Approximate values from a learned model for materials that may not exist (not simulated directly).

Formula  Theory  Remark  Work of separation W<sub>sep</sub> [J/m2]
AlF<sub>3</sub>(11−20) (rhombohedral trifluoride type) with an Ir(001) overlayer  ML-r²SCAN+rVV10  this method failed a lab check  0.33
CaO(110) (rock salt type) with a CuZn(110) overlayer  ML-r²SCAN+rVV10  this method failed a lab check  1.51
Ni(111) on LaGaO3(100) (orthorhombic perovskite structure)  ML-r²SCAN+rVV10  this method failed a lab check  1.59
MoN(10−11) (δ-MoN type) with a Bi(0001) overlayer  ML-r²SCAN+rVV10  this method failed a lab check  1.29
BaWO<sub>4</sub>(101) (scheelite type) with a Cu(001) overlayer  ML-r²SCAN+rVV10  this method failed a lab check  0.53
Sr-terminated SrZrO<sub>3</sub>(101) (orthorhombic perovskite type) with a Nb(110) overlayer  ML-r²SCAN+rVV10  this method failed a lab check  1.29
Au(001) on V-ended V2AlC(0001) (211 MAX structure)  ML-r²SCAN+rVV10  this method failed a lab check  4.33
TiC(001) (rock salt type) with a Ba(110) overlayer  ML-r²SCAN+rVV10  this method failed a lab check  1.36
NbN(110) (rock salt type) with a K(110) overlayer  ML-r²SCAN+rVV10  this method failed a lab check  1.14
In(101) on Li3PO4(110) (lithiophosphate structure)  ML-r²SCAN+rVV10  this method failed a lab check  0.31
WC-terminated W<sub>2</sub>C(110) (ζ-Fe2N type) with an Al<sub>3</sub>Sc(111) overlayer  ML-r²SCAN+rVV10  this method failed a lab check  3.63
C-terminated Ti<sub>3</sub>AlC(001) (antiperovskite type) with a CuAu(101) overlayer  ML-r²SCAN+rVV10  this method failed a lab check  2.86
Na(110) on BaWO4(001) (scheelite structure)  ML-r²SCAN+rVV10  this method failed a lab check  0.39
ZrC(001) (rock salt type) with an Ag(001) overlayer  ML-r²SCAN+rVV10  this method failed a lab check  1.67
V-terminated SrVO<sub>3</sub>(001) (cubic perovskite type) with a Pt(001) overlayer  ML-r²SCAN+rVV10  this method failed a lab check  1.68
Al(111) on CaTiO3(100) (orthorhombic perovskite structure)  ML-r²SCAN+rVV10  this method failed a lab check  1.17